Estimated by a model fitted to DFT

surrogate r²SCAN+rVV10 run on BaPd (010) [Cmcm]/LiI (111) [Fm-3m] (remark: this method failed a lab check: work of separation) finished: work of separation (WoS) = 0.58 J m⁻²
surrogate r²SCAN+rVV10 run on PdGe (111) [Pnma]/TaB (111) [Cmcm] finished: work of separation (WoS) = 3.14 J m⁻²
surrogate r²SCAN+rVV10 run on Er (10-10) [P6_3/mmc]/SnO (001) [P4/nmm] (remark: this method failed a lab check: work of separation) finished: work of separation (WoS) = 1.48 J m⁻²
surrogate r²SCAN+rVV10 run on P63mc Ru7B3(10-10) on R-3c Ni3C(01-12) finished: work of separation (WoS) = 4.87 J m⁻²
surrogate r²SCAN+rVV10 run on ThGe (100) [Fm-3m]/MgGeAs2 (110) [I-42d] (remark: this method failed a lab check: work of separation) finished: work of separation (WoS) = 1.2 J m⁻²
surrogate r²SCAN+rVV10 run on LaCu2 (0001) [P6/mmm]/Pa (110) [I4/mmm] finished: work of separation (WoS) = 3.26 J m⁻²
surrogate r²SCAN+rVV10 run on P63/mmc Zr(10-11) on P-3m1 CaMg2N2(0001) (remark: this method failed a lab check: work of separation) finished: work of separation (WoS) = 1.86 J m⁻²
surrogate r²SCAN+rVV10 run on RuO2 (101) [P4_2/mnm]/Pd3Te2 (021) [Cmcm] finished: work of separation (WoS) = 1.22 J m⁻²
surrogate r²SCAN+rVV10 run on C2/m Ni3Sn4(100) on Cmcm Y3Ge4(001) finished: work of separation (WoS) = 2.64 J m⁻²
surrogate r²SCAN+rVV10 run on BiOI (001) [P4/nmm]/AgAuF4 (110) [I4/mcm] finished: work of separation (WoS) = 0.33 J m⁻²
surrogate r²SCAN+rVV10 run on LaS (100) [Fm-3m]/ZrIr3 (110) [Pm-3m] finished: work of separation (WoS) = 2.79 J m⁻²
surrogate r²SCAN+rVV10 run on Ti8Se3 (001) [C2/m]/Ir (110) [Fm-3m] finished: work of separation (WoS) = 5.11 J m⁻²